Learned estimates of DFT results (not calculations).

Within ML-r²SCAN+U shifted to the HSE06 gap, MgMn₂Fe₂(SO₄)₄ [Pm, #6] is found to have a refractive-index anisotropy at 589 nm of 0.033.